* Sr7YTl7Ni7F45 in Cc: ML-DFT-r2SCAN (remark: without LO-TO splitting) highest zone-center phonon 503 cm-1